Take the ML-estimated melting point of BaIn3 to be 1042 kelvin.

Take the ML-estimated melting point of calcium bromide iodide (Pnma, orthorhombic) to be 985 kelvin.